| compound | symmetry | method | remark | result |
|---|---|---|---|---|
| Fm-3m ThN(100) on Pca21 CoAsS(010) | - | ML-r2SCAN+rVV10 with HSE06 band edges | this method failed a lab check | ΦBn 0.83 eV |
| triclinic SrZnSi₂As₄ | No. 1 | ML-HSEsol | - | high-frequency relative permittivity 10.1 |
| glassy 46.7Ga₂O₃·40.2In₂O₃·13.1SiO₂ | - | ML-r2SCAN+rVV10 | a learned potential made the glass | Young's modulus 108 GPa |
| PtGe₂ in contact with ZnO(10-10) | - | ML-DFT (r2SCAN) | - | interfacial energy σ 1.05 J m⁻² |